However they are worded, all statements below give machine-learned estimates of the named method's results, not calculations or measurements. Some random noise has been added.

According to ML-estimated HSE06, the neutral-pair binding energy (positive when the pair is more stable than its separate neutral parts) for the 1NN complex of In substituting for Si with one Nb atom in an interstitial position in SiC (P63mc) equals 2.8 eV.
The value we adopt for the ML-estimated r2SCAN interfacial dopant segregation energy of N substituting for Si where Y5Ge3 meets Si(111) (remark: an idealized interface) is -3.42 eV.
The segregation energy (negative when the best interface site is more stable than a site inside the semiconductor) that ML-estimated r2SCAN assigns to substitutional Al at the interface of ErSb (rock salt) on Si(110) (remark: an idealized interface) is about -0.99 eV.
Based on ML-estimated r2SCAN, the segregation energy (final minus initial energy as the dopant leaves the semiconductor interior for the best interface site) for Al occupying one Ge site at the Cu/Ge(001) interface (remark: an idealized interface) is estimated at about -0.6 eV.
ML-estimated r2SCAN | a film of Ir(001) on zircon-type ZrSiO4(100) with 0.94 ML of O at the interface (remark: not checked against measurements) | work of adhesion (energy per area to part the interface into relaxed surfaces, leaving the impurity where the energy is lower) | 0.23 J/m2
The predicted binding energy (neutral pair relative to its separate neutral parts, positive if bound) for substitutional Si on the S site paired with the Cu_i defect at nearest-neighbour distance in zinc-blende ZnS, using ML-estimated HSE06, is 3.11 eV.
For the segregation energy (dopant energy at the best interface site minus that inside the semiconductor) of the Cl_i defect at the Si(001) face beneath a layer of NbB (relaxed from COD 1511254) (remark: an idealized interface), ML-estimated r2SCAN yields -3.1 eV.
For Pt at a site normally held by Zn and one Ta atom in an interstitial position in adjacent positions in the ZnO (P63mc) lattice, the ML-estimated HSE06 pair dissociation energy (energy needed to split the neutral pair into isolated neutral defects) is 4.43 eV.
We report the ML-estimated HSE06 binding energy (drop in energy from two distant neutral defects to one neutral pair) for CeO2 with the Pd-on-Ce substitution sitting right next to As at a site normally held by O as 3.7 eV.
For the neutral complex binding energy of a single Au atom replacing Ge paired with Au occupying one Si site at nearest-neighbour distance in SiGe, ordered as zinc blende (the real alloy is random), ML-estimated HSE06 yields 1.0 eV.
Applied to a defect pair in ZnSe with one Co atom in place of a host Zn atom next to N at an interstitial site, ML-estimated HSE06 gives the binding energy (energy released when two neutral defects form a neutral pair) as about 3.36 eV.
The ML-estimated r2SCAN+rVV10 relaxed work of separation (cost per unit area of detaching the film, with the impurity on the more favourable face) for MoB2(01-12) (rhombohedral MoB2 structure) coated with Ir(111), with Cl at a dose of 1.0e15 cm^-2 at the boundary (remark: this method has passed no lab check, and failed one on pairs that react) is about 0.8 J/m2.
ML-estimated HSE06 defect binding energy (pair and separate parts all uncharged, positive means bound) for Si with the Au_i defect sitting right next to an interstitial Li atom: 0.59 eV.
The ML-estimated HSE06 number for the pair binding strength (energy by which the neutral pair lies below its separate neutral constituents) of Br substituting for O and the Mg-on-Al substitution on neighbouring sites in LaAlO3 (R-3c) is 4.7 eV.
Turning to a film of Sb(0001) on X1 oxyorthosilicate-type La2SiO5(100) with O at 2.33 monolayer coverage at the interface (remark: this method failed a lab check: a work of adhesion's change between two substrates), the ML-estimated r2SCAN+rVV10 relaxed work of separation amounts to 0.3 J/m².
For Co(0001)/baddeleyite-type HfO2(111) with 1/3 ML of B between film and substrate (remark: this method failed a lab check: a work of adhesion's change between two substrates), the relaxed interfacial work of separation expected from ML-estimated r2SCAN+rVV10 is 1.4 J/m².
